Estimates from a network trained on simulations for real and hypothetical materials (not calculations).

With ML-r²SCAN+rVV10, we obtain for La(111) on TaN(110) (rock salt structure) (remark: this method failed a lab check) a reversible work per unit area to separate the interface into two free surfaces of 3.36 J/m2. Calculations on a Na(110) coating on TiO2-terminated SrTiO3(001) with ML-r²SCAN+rVV10 (remark: this method failed a lab check) yield a reversible work per unit area to separate the interface into two free surfaces of 1.30 J/m2. With ML-r²SCAN+rVV10, we obtain for an Ag(001) coating on CaWO4(112) (remark: this method failed a lab check) a reversible work per unit area to separate the interface into two free surfaces of 0.55 J/m2. With ML-r²SCAN+rVV10, we obtain for a TiN(001) coating on PdSi(011) (remark: this method failed a lab check) a reversible work per unit area to separate the interface into two free surfaces of 1.56 J/m2. Calculations on La(001) on Si-ended Mo3Si(110) (A15 structure) with ML-r²SCAN+rVV10 (remark: this method failed a lab check) yield a reversible work per unit area to separate the interface into two free surfaces of 2.77 J/m2. Calculations on a Co(0001) coating on RuSi(110) with ML-r²SCAN+rVV10 (remark: this method failed a lab check) yield a reversible work per unit area to separate the interface into two free surfaces of 4.06 J/m2. With ML-r²SCAN+rVV10, we obtain for a Ca(111) coating on YF3(111) (remark: this method failed a lab check) a reversible work per unit area to separate the interface into two free surfaces of 0.89 J/m2. Calculations on a CuZn(110) coating on MgGa2O4(001) with ML-r²SCAN+rVV10 (remark: this method failed a lab check) yield a reversible work per unit area to separate the interface into two free surfaces of 0.70 J/m2. Calculations on a CoAl(110) coating on YOF(0001) with ML-r²SCAN+rVV10 (remark: this method failed a lab check) yield a reversible work per unit area to separate the interface into two free surfaces of 0.40 J/m2. With ML-r²SCAN+rVV10, we obtain for Pb(111) on ThO2(111) (fluorite structure) (remark: this method failed a lab check) a reversible work per unit area to separate the interface into two free surfaces of 0.46 J/m2. With ML-r²SCAN+rVV10, we obtain for a Bi(0001) coating on W5Si3(101) (remark: this method failed a lab check) a reversible work per unit area to separate the interface into two free surfaces of 1.45 J/m2. With ML-r²SCAN+rVV10, we obtain for an Ag(111) coating on RuO2(100) (remark: this method failed a lab check) a reversible work per unit area to separate the interface into two free surfaces of 1.25 J/m2. Calculations on a Ba(110) coating on MgF2(101) with ML-r²SCAN+rVV10 (remark: this method failed a lab check) yield a reversible work per unit area to separate the interface into two free surfaces of 0.62 J/m2. Calculations on a NiAl(110) coating on OsO2(110) with ML-r²SCAN+rVV10 (remark: this method failed a lab check) yield a reversible work per unit area to separate the interface into two free surfaces of 2.54 J/m2. Calculations on a Mo(110) coating on YF3(111) with ML-r²SCAN+rVV10 (remark: this method failed a lab check) yield a reversible work per unit area to separate the interface into two free surfaces of 0.88 J/m2. Calculations on a Pt(111) coating on Al-terminated AlB2(0001) with ML-r²SCAN+rVV10 (remark: this method failed a lab check) yield a reversible work per unit area to separate the interface into two free surfaces of 4.55 J/m2. Calculations on a RuAl(110) coating on rutile-type SiO2(100) with ML-r²SCAN+rVV10 (remark: this method failed a lab check) yield a reversible work per unit area to separate the interface into two free surfaces of 0.40 J/m2. With ML-r²SCAN+rVV10, we obtain for a CuZn(110) coating on anatase-type TiO2(101) (remark: this method failed a lab check) a reversible work per unit area to separate the interface into two free surfaces of 0.68 J/m2. With ML-r²SCAN+rVV10, we obtain for a RuAl(110) coating on Li2SiO3(100) (remark: this method failed a lab check) a reversible work per unit area to separate the interface into two free surfaces of 0.55 J/m2. With ML-r²SCAN+rVV10, we obtain for a TiAl(101) coating on β-silicon nitride-type Si3N4(10−10) (remark: this method failed a lab check) a reversible work per unit area to separate the interface into two free surfaces of 3.08 J/m2. With ML-r²SCAN+rVV10, we obtain for a TiAl(101) coating on MoSi2(001) (remark: this method failed a lab check) a reversible work per unit area to separate the interface into two free surfaces of 3.67 J/m2. Calculations on a Na(110) coating on NbSi2(0001) with ML-r²SCAN+rVV10 (remark: this method failed a lab check) yield a reversible work per unit area to separate the interface into two free surfaces of 1.13 J/m2. Calculations on a Sn(100) coating on B-terminated MgB2(0001) with ML-r²SCAN+rVV10 (remark: this method failed a lab check) yield a reversible work per unit area to separate the interface into two free surfaces of 2.17 J/m2. With ML-r²SCAN+rVV10, we obtain for a Sn(100) coating on LaAlO3(10−14) (remark: this method failed a lab check) a reversible work per unit area to separate the interface into two free surfaces of 0.75 J/m2.